Estimates, from a fitted model

Table. ML-estimated band gap energy [electronvolts].
Eu0.97Sr0.03CrO4 | 1.4
Cu₁.₉Co₀.₁CdSnSe₄ | 1.0
Y2MnSe2Te2O14 | 3.1
CaGd₂IrO₆ | 0.9
Bi₃KSe₅ | 0.48
Al0.77In0.23Sb0.1As0.9 | 1.8
Zn1.724H2.447Cl0.2Br0.8 | 4.5
Ga2NiTe2S2 | 0.9
Cd0.2Ga0.8Sb0.86Te0.14 | 0.70
SnSrTe₂ | 0.70
CrCu₀.₇₉Ag₀.₂₁O₂ | 2.9
N₂O₂Se₃ | 2.3
Bi₁.₅₇Sb₀.₄₃Te₃ | 0.15
C₀.₈Se₀.₂ | 2.4
C₀.₉₈O₀.₀₂ | 3.8
InP0.75N0.25 | 0.8